Machine-learning estimates, not calculations

crystal & system & method & remark & (+3/+2) thermodynamic transition level above the valence band edge [eV] \\
\hline
m-HfO$_{2}$ & ($\mathrm{Nb_{Hf}}$–$\mathrm{Cu_{i}}$) defect complex & estimated HSE06 & shallow levels aren't counted & 2.08 \\